Estimated by a model fitted to DFT

formula  theory  work per unit area to separate the interface into two free surfaces [J/m^2]
monoclinic HfSe₃(001) covered by cubic LaAlO₃(110)  ML-predicted r2SCAN+rVV10  0.5
Pm-3m KZnF3(110) on R-3m SrZrN2(10-14)  ML-predicted r2SCAN+rVV10  0.9